| Crystal | Space group | Case | Functional | Remark | Result |
|---|---|---|---|---|---|
| ScPdTa | P-62m | - | ML-DFT-r2SCAN | - | incompressibility 145 GPa |
| Nb₂Fe₂AsSi | P4mm, tetragonal | - | ML-DFT-r2SCAN | - | ωp 2.43 eV |
| Cu₂HgSiTe₃Se | Cm, monoclinic | tellurium vacancy | ML-DFT-HSE06 | further charges may be stable | (0/-) charge transition level above the VBM 0.60 eV |
| RhCuAuZn | Pmmm | - | ML-DFT-r2SCAN | - | formation energy per atom -0.20 eV per atom |
| Cu₅O₂(AsO₄)₂ | Pbam, orthorhombic | - | ML-DFT-r2SCAN | - | G-modulus 37.6 GPa |
| intermetallic Pd₁₂Au₆Sn(10-11) | R-3, rhombohedral | - | an ML model of the study of adsorption in HSE06 (starting from r2SCAN's structures) | - | energy of adsorption of OH from the Heyd–Scuseria–Ernzerhof (HSE06) functional 0.64 eV |
| GeRe2O6 | Pbcn | - | ML-DFT-r2SCAN | - | static εr 18.1 |
| KTaO₃/Pb₀.₅Ba₀.₅TiO₃ heterojunction, strained to PbSnO₃ (001) | - | - | an ML model of a dielectric-dependent hybrid + spin-orbit coupling | this method failed a lab check | CBO (Ba₀.₅Pb₀.₅TiO₃ relative to KTaO₃) -0.35 eV |
| Bi₂O₂(SeO₄) | C2/c, monoclinic | (111) surface, from the bulk band edges | ML-DFT-HSE06 | - | ionization energy 7.05 eV |
| UCrCoBr₈ (uranium chromium cobalt bromide) | R3m, rhombohedral | T/K = 300 | ML-r2SCAN+U+rVV10 | - | κL (isotopically pure) 1.16 W/m-K |
| Ca₄Bi₂O(001) on a BP(110) substrate | - | - | ML-r2SCAN+rVV10 | this method failed a lab check | ideal work of separation 0.72 J/m^2 |
| Ca₃La₁₆GaGePd₁₂Rh₂ | Cmmm, orthorhombic | - | ML-DFT-r2SCAN | - | G-modulus 19.2 GPa |
| LiScI4 | C2/m | - | ML-r2SCAN+rVV10 | - | formation energy per atom -1.40 eV per atom |
| Pb(111) bonded to Bi₂O₃(010) (bismite structure) | - | - | ML-r2SCAN+rVV10 with HSE06 band edges | - | n-type Schottky barrier 1.12 eV |
| C₂₆H₂₄N₂O₆ | P-1, triclinic | T/K = 300 | ML-DFT-r2SCAN | - | κL (isotopically pure) 1.66 W/m-K |
| LaMnAsO | P4/nmm, tetragonal | - | ML-DFT-r2SCAN | without LO-TO splitting | maximum zone-center phonon frequency (no LO-TO splitting) 415 cm⁻¹ |
| SrMn2As2 | I4/mmm | - | ML-r2SCAN and HSE06 | - | high-frequency dielectric constant 10.3 |
| BaSrGeSbAs | P4₂, tetragonal | temperature: 300 | ML-DFT-r2SCAN | - | average lattice thermal conductivity κL at 300 K without isotope scattering (Boltzmann transport equation, r2SCAN) 0.60 W/m-K |
| melt-quenched amorphous Sn₂₈.₇Sr₅.₇Ga₁.₁O₆₄.₆ | - | - | ML-r2SCAN+rVV10 | a learned potential made the glass | energy of formation from the elements -1.92 eV per atom |
| Li₂CuVSe₂S₂ | P2, monoclinic | - | ML-DFT-r2SCAN | - | predicted E_gap 1.23 eV |
| Fe₅P₂ (iron phosphide) | C2/c, monoclinic | (110) surface | ML-r2SCAN+rVV10 | - | work function 4.40 eV |
| Ga₀.₂₅Al₀.₇₅Sb/Al₀.₇₅Ga₀.₂₅As₀.₂₅Sb₀.₇₅ heterojunction, strained to GaSb (001) | - | - | ML-HSE06 + spin-orbit coupling | this method failed a lab check | VBO (Al₀.₇₅Ga₀.₂₅Sb relative to Al₀.₇₅Ga₀.₂₅As₀.₂₅Sb₀.₇₅) 0.09 eV |
| AlSb₀.₁₂₅As₀.₈₇₅/In₀.₆₂₅Al₀.₀₆₂₅Ga₀.₃₁₂₅As heterojunction, strained to InP (110) | - | - | ML-HSE06 + spin-orbit coupling | this method failed a lab check | CBO (In₀.₆₂₅Al₀.₀₆₂₅Ga₀.₃₁₂₅As relative to AlAs₀.₈₇₅Sb₀.₁₂₅) -0.74 eV |
| Ag₂BaGeS₄(001)/TmN(100) interface | - | - | ML-r2SCAN+rVV10 with HSE06 band edges | 4f levels left out | VBO (Ag₂BaGeS₄ relative to TmN) -0.74 eV |
| SrY2Zr3O10 | P21 | - | ML-DFT-r2SCAN | without LO-TO splitting | maximum zone-center phonon frequency (no LO-TO splitting) 755 cm⁻¹ |
| Ag₃In/Si(001), with interfacial Al | - | - | ML-DFT-r2SCAN | - | interface energy E_int 0.81 J/m^2 |
| melt-quenched amorphous gallium-silicon-arsenic-selenium-sulfur (20 at.% Ga, 14 at.% Si, 27 at.% As, 2 at.% Se and 37 at.% S) | - | - | an ML model of a learned potential | - | mass per unit volume 3.32 g/cc |
| In₆Co₂Ge₈Te₁₅S₈ | P-1, triclinic | - | ML-DFT-HSE06 | - | predicted E_gap 1.01 eV |
| intermetallic La₃Cu₉Ga₂ | Immm, orthorhombic | - | ML-DFT-r2SCAN | - | incompressibility 88 GPa |
| ML PtTe₂/AuAl₂(111) | - | - | ML-r2SCAN+rVV10 with HSE06 band edges | this method failed a lab check | n-type Schottky barrier 0.79 eV |
| Ni₃Se₂(01-12) on a LiRhO₂(0001) substrate | - | - | ML-r2SCAN+rVV10 with HSE06 band edges | this method failed a lab check | n-type Schottky barrier 2.24 eV |
| BL TaNi₂TeSe | - | - | ML-r2SCAN+rVV10 | this method failed a lab check | W_sep 0.366 J/m^2 |